* Ca4Hf2Ta2SiO15 [Cc, No. 9]: ML-r2SCAN ΔHf -3.45 eV atom⁻¹
* monolayer InSe on TaC(100): ML-r²SCAN+rVV10 with HSE06 band edges (remark: this method failed a lab check) Schottky barrier to the conduction band -0.01 eV
* Ag2ZnSnO4 (silver zinc tin oxide) [I-4, No. 82]: ML-r2SCAN electronic dielectric constant 6.08
* cesium hydroselenate [P212121, No. 19]: ML-r2SCAN (remark: without LO-TO splitting) highest phonon wavenumber at q = 0 (without LO–TO splitting) 2776 cm^-1
* Mn2Rh4GaGe (manganese rhodium gallium germanide) [R-3m, No. 166]: ML-r2SCAN Drude plasma energy ħΩ_p 4.03 eV
* Ti5Cr5Cu3Ni2O20 [R-3m, No. 166], chromium–titanium anti-site defect pair, charge: 0: ML-r²SCAN+U E_f (close antisite pair) 0.07 eV
* La2Pd4GaSi3 (lanthanum palladium gallium silicide) [P4mm, No. 99], (102) face: ML-r2SCAN surface energy 1.25 J/m2
* LiTaO3(11−20)–K(110) interface: ML-r²SCAN+rVV10 with HSE06 band edges Schottky barrier to the conduction band 0.32 eV